A fitted model's guesses for materials that may not exist (not calculations)

When glassy Hf0.5Zr0.25Ti0.14Ge0.11Ox is calculated with ML-r2SCAN (remark: a learned potential made the glass), the static dielectric constant is 19.7.
When the (100) surface of CuCoGe [Pm] is calculated with ML-r2SCAN, the surface energy is 1.22 J/m2.
When glassy In0.84Si0.13Zn0.03Ox is calculated with ML-r2SCAN+rVV10 (remark: a learned potential made the glass), the formation energy is -1.95 eV/atom.
When Rb2NpO4(O2) [Immm] is calculated with ML-r2SCAN, the hole mass is 14.6 m_e.
When Ca migration by the interstitial mechanism in CaAc2B10O19 [C2] (charge: 2, path: the easiest) is calculated with ML-r2SCAN on a learned potential's paths, the migration barrier is 1.88 eV.
We ran ML-r2SCAN on melt-quenched amorphous iridium-tantalum-boron (60 at.% Ir, 10 at.% Ta and 30 at.% B) (remark: a learned potential made the glass; the modulus is about 15% above a fully relaxed glass's) and found that its Young's modulus is 190 GPa.
When TlHg2HRu2Br12 [P-4] is calculated with ML-HSE06, the predicted band gap is 1.63 eV.
When Zr2Rh2In(221) surface [Cmmm] is calculated with ML-r2SCAN, the work function is 4.06 eV.